BaB4 (barium boride) (space group No. 127) by ML-r²SCAN => average acoustic velocity 5.13 km/s
TaV3Ga5Sn3O20 (space group No. 143) by ML-r²SCAN+U+rVV10 => min(E_non-FM) − E_FM -2 meV per magnetic atom